Machine-learning estimates, not calculations

ML-HSE06 run on silicon, Bi on the Si site paired with Sr in place of one Si atom finished: charge-conserving binding energy for Bi_Si(+1) + Sr_Si(-2) → Bi_Si–Sr_Si(-1) = 1.13 eV
estimated HSE06 run on alpha-Al2O3 (R-3c), Te in place of one O atom beside C replacing an O atom finished: energy gain upon C_O(+2) + Te_O(0) → C_O–Te_O(+2) = 2.61 eV
ML-predicted HSE06 run on anatase TiO2, Ag atom occupying a Ti site next to a Li atom at an interstitial site finished: Fermi-level-dependent binding energy at the conduction band's bottom = 0.62 eV
ML-estimated HSE06 run on monoclinic ZrO2 (P21/c), complex of substitutional Ti on the Zr sublattice and interstitial Ni finished: association energy for Ti_Zr(0) + Ni_i(0) → Ti_Zr–Ni_i(0) = 0.53 eV
ML-predicted HSE06 run on alpha-GaN, nearest-neighbour pair of an extra H atom between lattice sites and an interstitial Cu atom finished: stabilization energy of the pair in Cu_i(+1) + H_i(-1) → Cu_i–H_i(0) = 1.28 eV
surrogate HSE06 run on wurtzite AlN (P63mc), Be on Al's site next to W on Al's site finished: binding energy (positive if they attract) (Fermi level at the valence band's top) = 0.62 eV
ML-HSE06 run on β-Ga2O3, Ba on Ga's site next to Ta on Ga's site finished: binding energy for Ba_Ga(0) + Ta_Ga(+2) → Ba_Ga–Ta_Ga(+2) = 0.42 eV
ML-predicted DFT-HSE06 run on 4H-carborundum, pair made of a vanadium dopant on a Si site and a Na interstitial finished: complex binding energy ((vanadium_Si–Naᵢ)⁰ formed from vanadium_Si⁻¹ + Naᵢ⁺¹, positive means attraction) = 0.92 eV
surrogate HSE06 run on cubic Y2O3 (Ia-3), Zn substituting for Y beside a Be atom occupying an Y site finished: binding energy (Fermi level at the conduction band's bottom) = -0.35 eV
surrogate HSE06 run on α-quartz GeO2 (P3121), C_O substitutional defect paired with Zr occupying one Ge site at nearest-neighbour distance finished: binding energy (positive if they attract) (C_O(+1) + Zr_Ge(0) → C_O–Zr_Ge(+1)) = 0.55 eV
ML-HSE06 run on diamond, N at a site normally held by C as a nearest neighbour of a single Be interstitial finished: complex binding energy for total charge -1 = 2.48 eV
ML-estimated HSE06 run on bixbyite In2O3 (Ia-3), Al on In's site next to B on In's site finished: defect-pair binding energy for Al_In(+1) + B_In(+1) → Al_In–B_In(+2) = 0.27 eV
ML-estimated HSE06 run on monoclinic HfO2, N_O-Sn_Hf complex finished: equilibrium binding energy at the host's own trapped hole's level = 0.23 eV
estimated HSE06 run on HfZrO4 (Pc), C_Zr-Ca_Hf pair, an ordered alloy finished: binding energy (attraction positive) for C_Zr(-4) + Ca_Hf(-2) → C_Zr–Ca_Hf(-6) = -0.6 eV
estimated HSE06 run on wurtzite ZnO, Sn occupying one Zn site and the C-on-Zn substitution on neighbouring sites finished: binding energy associated with C_Zn(+2) + Sn_Zn(+2) → C_Zn–Sn_Zn(+4) = -1.14 eV
estimated HSE06 run on hexagonal La2O3 (P-3m1), 1NN complex of N at an interstitial site with one F atom in place of a host O atom finished: binding energy with pair and constituents neutral = 2.79 eV